ML-DD-RSH-CAM predicts that Si-site Ga (Ga_Si) in ZnGeSiO5 [C2/c, monoclinic] (remark: further charges may be stable) has a (0/-1) defect level above the top of the valence band of 2.39 eV. ML-hybrid DFT (HSE06) gives Si-site B (B_Si) in ZnSiAsP [I212121, orthorhombic] (remark: further charges may be stable) a (0/-1) defect level above the top of the valence band of 0.04 eV. ML-r²SCAN+rVV10 with HSE06 band edges predicts that S-site N (N_S) in Si2SeS3 [Cm, monoclinic] (remark: further charges may be stable) has a (0/-1) defect level above the top of the valence band of 1.36 eV. ML-hybrid DFT (HSE06) gives Gd on Ga's site in Ga2SiS [I-42d] (remark: further charges may be stable; 4f levels left out) a (0/-1) defect level above the top of the valence band of 2.02 eV. ML-r²SCAN with HSE06 band edges gives O-site F (F_O) in Y2O3 [Ia-3, cubic] (remark: further charges may be stable) a (0/-1) defect level above the top of the valence band of 5.46 eV. ML-r²SCAN+rVV10 with HSE06 band edges predicts that Mg-site Li (Li_Mg) in ZnMgSe2 [I-42d, tetragonal] (remark: further charges may be stable) has a (0/-1) defect level above the top of the valence band of 0.62 eV. ML-DD-RSH-CAM gives Cr on Sn's site in Mg2SnSiP4 [I-4] (remark: further charges may be stable) a (0/-1) defect level above the top of the valence band of 1.20 eV. ML-r²SCAN with HSE06 band edges predicts that Sb-site C (C_Sb) in half-Heusler RhZrSb (remark: further charges may be stable) has a (0/-1) defect level above the top of the valence band of 0.27 eV. ML-hybrid DFT (HSE06) predicts that S-site P (P_S) in BeAg2GeS4 [I-4, tetragonal] (remark: further charges may be stable) has a (0/-1) defect level above the top of the valence band of 1.23 eV. ML-r²SCAN with HSE06 band edges gives Mg on Y's site in Y2WO6 [P212121] (remark: further charges may be stable) a (0/-1) defect level above the top of the valence band of 1.33 eV. ML-DD-RSH-CAM predicts that Nb-site vanadium in Nb2Sr4TeO12 [R3m, rhombohedral] (remark: further charges may be stable) has a (0/-1) defect level above the top of the valence band of 3.27 eV. ML-r²SCAN+rVV10 with HSE06 band edges gives Zn on the Sn site (Zn_Sn) in kesterite SnZnAg2Te4 (remark: further charges may be stable) a (0/-1) defect level above the top of the valence band of 0.08 eV. ML-r²SCAN with HSE06 band edges predicts that Sb on O's site in AgAsTeO6 [P-31c] (remark: further charges may be stable) has a (0/-1) defect level above the top of the valence band of 1.59 eV. ML-r²SCAN with HSE06 band edges predicts that a Se vacancy defect (Vac_Se) in Zn3TeSe2 [Cc, monoclinic] (remark: further charges may be stable) has a (0/-1) defect level above the top of the valence band of 1.85 eV. ML-hybrid DFT (HSE06) gives Li on Cd's site in Ag2CdSiSe2S2 [C2] (remark: further charges may be stable) a (0/-1) defect level above the top of the valence band of 0.08 eV. ML-r²SCAN with HSE06 band edges gives Nb on Hf's site in HfOS [P213] (remark: further charges may be stable) a (0/-1) defect level above the top of the valence band of 2.60 eV. ML-r²SCAN with HSE06 band edges gives a Cu vacancy defect (Vac_Cu) in PbCdCu2S4 [I-42m, tetragonal] (remark: further charges may be stable) a (0/-1) defect level above the top of the valence band of 0.01 eV. ML-hybrid DFT (HSE06) predicts that an Al vacancy defect (Vac_Al) in GaAl7N8 [P1, triclinic] (remark: further charges may be stable) has a (0/-1) defect level above the top of the valence band of 1.84 eV. ML-hybrid DFT (HSE06) predicts that La-site Zr (Zr_La) in WLa2O6 [Pmn21, orthorhombic] (remark: further charges may be stable) has a (0/-1) defect level above the top of the valence band of 4.17 eV. ML-DD-RSH-CAM gives Zn-site Hg (Hg_Zn) in AlZnAsS [R3m, rhombohedral] (remark: further charges may be stable) a (0/-1) defect level above the top of the valence band of 2.29 eV. ML-r²SCAN+rVV10 with HSE06 band edges predicts that F-site S (S_F) in C32H28F6N8O4Zn [P-1, triclinic] (remark: further charges may be stable) has a (0/-1) defect level above the top of the valence band of 2.20 eV. ML-DD-RSH-CAM predicts that Cd-site Li (Li_Cd) in Zn4CdO5 [I-4m2, tetragonal] (remark: further charges may be stable) has a (0/-1) defect level above the top of the valence band of 1.07 eV. ML-DD-RSH-CAM predicts that Te-site Co (Co_Te) in Ag2TeO3 [P21/c, monoclinic] (remark: further charges may be stable) has a (0/-1) defect level above the top of the valence band of 1.10 eV. ML-r²SCAN with HSE06 band edges predicts that Sr-site Li (Li_Sr) in Al6Sr5O14 [P21/c, monoclinic] (remark: further charges may be stable) has a (0/-1) defect level above the top of the valence band of 1.59 eV.